Surrogate-model predictions

At the surrogate r2SCAN level, Ru migration by the interstitial mechanism in SiC in F-43m (3C, charge +4) shows a migration barrier of 3.48 eV.